Estimated by a model fitted to DFT

Compound & Functional & Interfacial work of separation [J/m^2] \\
\hline
CoSb3(110)/SiC(110) (F-43m) & surrogate r2SCAN+rVV10 & 1.97 \\
Pnma Ir3Si4(100) on R-3m PdCoO2(01-15) & surrogate r2SCAN+rVV10 & 3.97 \\